Estimates, from a fitted model

Columns: ML-estimated Debye temperature Θ_D [K]; ML-estimated melting temperature T_m [K]; ML-estimated highest phonon frequency ω_max [cm⁻¹]; ML-estimated hardness [gigapascals]; ML-estimated thermal conductivity [W/(m K)]
Ga₀.₄In₀.₆Cu₀.₄S₂, 271 1194 380 3.26 2.2
Ce0.05Ho0.95, 180 1580 140 0.55 8
ScPd₂Si₂, 343 1715 460 6.2 32
LaSn2Cu, 252 1350 190 2.75 19
Ga2Ni, 341 1051 230 4.44 73
ZnAg2GeSe4, 197 1082 270 2.03 0.59
Ga₃B₁₄Au₂₇, 193 1065 590 4.61 20
VSeS, 258 1232 400 2.31 3.3
MnRhSb3, 233 1099 230 3.93 2.7
YGa5Cu, 334 1002 250 3.93 35
Bi₄SBr₉Cl, 127 608 280 0.56 0.38
YHoB, 266 1552 460 2.77 13
BaFe2Sb2 (space group Fmmm), 249 1465 240 2.75 2.0
YAl₈Pd₄ (space group I4/mmm, tetragonal), 430 1589 380 9.1 29
Fe0.8Co0.2Pt, 305 1756 250 2.95 60
MgTi₄Ir, 350 1536 340 5.4 11
BaEu₂P₂ (space group I4/mmm, tetragonal), 228 1817 210 2.59 1.6
ZrInPt2 (space group Fm-3m), 192 1949 170 3.91 10
Ti₄.₅₆₁₂Sc₀.₅₀₆₈Ge₂.₇₅₃Al₀.₁₇₉, 467 2024 390 8.9 6.6
TbRe2SiC, 335 2318 700 9.0 15
Ba₀.₉Sr₀.₁Pb₃, 130 1019 130 1.00 9
Na₃As₁₁, 194 692 290 1.84 1.4
LiSrPb, 196 1186 290 1.65 3.4
CaGeBi, 194 1084 220 2.04 12
NaAlZnF₆, 449 1099 640 3.34 3.7
YGa₂Rh₂C, 328 1508 610 5.2 15
Cd₈Cu₅, 267 850 200 3.65 90
LaV₂Si₂₀, 560 1371 510 9.0 5.5
Ho₂Pb₂O₅, 254 1706 610 4.06 2.1
Na₃NbZn₂O₆ (space group C2/m, monoclinic), 463 1489 670 4.64 1.6
TmYSi, 309 2072 270 4.12 6.0
In₂Sn, 126 372 110 0.57 38